Estimated by a model fitted to DFT

Formula, System, Functional, Binding energy (positive if they attract) (between neutral defects) [eV]
bixbyite In2O3, defect pair of a S-on-O substitution and a Nb-on-In substitution, ML-predicted HSE, -0.07